Y3GaSn12B2Pt3 [#8] by ML-r²SCAN → interband imaginary permittivity ε″ at 1.25 eV 41
Ba4PoSb2O10 [#1] by ML-r²SCAN → max. phononic bandgap width 35 1/cm
Al7In3Sn2Bi8Rh4 [#1] by ML-r²SCAN → −ε_1/ε_2 at 633 nm 0.0
Dy3NbO7 [Pnma], at 300 K by ML-r²SCAN → upper cut-off frequency enclosing 50% of the integrated spectral thermal conductivity κ(ω) 52 1/cm
film of cobalt distannide (101) on manganese aluminum (101) by ML-r2SCAN+rVV10 → work function of CoSn2 minus that of MnAl -0.2 eV
Lu4In2O9 [#165] by ML-r²SCAN → 12 component of the elastic stiffness tensor in Voigt notation 146 GPa
Hf8O4N [#166] by ML-r²SCAN → volume-normalised absorption cross-section of a small spherical particle in water over 400–700 nm 16 μm²/μm³
Si9H11Cl3N2O3 [#2] by ML-HSE → predicted energy gap including spin-orbit interaction 4.2 eV